Estimates for ideal, clean interfaces

## P6/mmm LaCu2(10-11) on Fddd RuGa2(111)
ML-estimated r2SCAN+rVV10 results
remark: this method failed a lab check: work of separation
interfacial work of separation: 2.53 J/m²

## orthorhombic FeB (001) grown on orthorhombic GdGaO3 (001)
ML-estimated r2SCAN+rVV10 results
remark: this method failed a lab check: work of separation
interfacial work of separation: 2.29 J/m²

## cubic Mg2Ge (110) grown on cubic MgRh2O4 (110)
ML-estimated r2SCAN+rVV10 results
interfacial work of separation: 3.4 J/m²

## cubic ScSb (100) grown on tetragonal BaMoO4 (101)
ML-estimated r2SCAN+rVV10 results
remark: this method failed a lab check: work of separation
interfacial work of separation: 0.52 J/m²

## hexagonal ZrTe (10-10) grown on hexagonal Hf5Al3N (10-10)
ML-estimated r2SCAN+rVV10 results
interfacial work of separation: 1.28 J/m²

## orthorhombic Nb3B4 (001) grown on hexagonal YCu5 (10-10)
ML-estimated r2SCAN+rVV10 results
interfacial work of separation: 3.7 J/m²

## P63/mmc Ru(0001) on Fd-3m MgCu2(111)
ML-estimated r2SCAN+rVV10 results
interfacial work of separation: 4.14 J/m²

## R-3m As(0001) on Imm2 Cu2GeTe3(101)
ML-estimated r2SCAN+rVV10 results
interfacial work of separation: 0.54 J/m²

## R-3c Ni3C(10-14) on Fm-3m Co(111)
ML-estimated r2SCAN+rVV10 results
interfacial work of separation: 4.27 J/m²

## orthorhombic Cr3C2 (100) grown on cubic NbIr3 (110)
ML-estimated r2SCAN+rVV10 results
interfacial work of separation: 5.63 J/m²

## trigonal Pd3P2S8 (0001) grown on hexagonal GaS (0001)
ML-estimated r2SCAN+rVV10 results
interfacial work of separation: 0.12 J/m²

## cubic Pt (100) grown on orthorhombic Ag2SeO4 (111)
ML-estimated r2SCAN+rVV10 results
remark: this method failed a lab check: work of separation
interfacial work of separation: 1.31 J/m²

## hexagonal Co (10-11) grown on monoclinic ZnSiO3 (110)
ML-estimated r2SCAN+rVV10 results
remark: this method failed a lab check: work of separation
interfacial work of separation: 1.54 J/m²

## tetragonal ZnIn2Se4 (001) grown on cubic GaAs (100)
ML-estimated r2SCAN+rVV10 results
interfacial work of separation: 2.05 J/m²

## cubic Pt (100) grown on cubic Ca3PN (110)
ML-estimated r2SCAN+rVV10 results
remark: this method failed a lab check: work of separation
interfacial work of separation: 2.13 J/m²

## cubic Ta (100) grown on rhombohedral BaTiF6 (01-12)
ML-estimated r2SCAN+rVV10 results
remark: this method failed a lab check: work of separation
interfacial work of separation: 1.2 J/m²